Estimates, from a fitted model

# ML-estimated bandgap [electron volts]; ML-estimated room-temperature thermal conductivity [W m⁻¹ K⁻¹]; ML-estimated average volume per atom [Å³]
Li6Sn3ZnS13Pb3 | 2.07 0.89 21
ordered Rb1.5Na0.5WO4 | 5.57 1.20 18.5
YLi2Cl5 | 6.78 1.33 22
FeC2N2O2 [C2/m] | 3.44 3.92 12.9
BaSe0.25S0.75 | 3.54 3.48 33
CsYbS2O6 [Pnma] | 3.15 2.01 17.0
Ba0.94Sr0.06Te | 3.22 2.94 42
Cd0.14Zn0.86Se | 2.46 4.14 23